Estimates, from a fitted model

ML-estimated formation enthalpy [eV per atom]
thallium copper antimonide TlCuSb: -0.02
CaFe6H6SeO16: -1.5
Ca2GeH2O5: -2.4
Fe0.97Pt0.03 intermetallic: 0.01
palladium carbide Pd2C: 0.10
molybdenum sulfide Mo0.49S2.51: -0.38
HfAl0.5Zn2.5 intermetallic: -0.35
La2Zn2SiH2O8: -2.6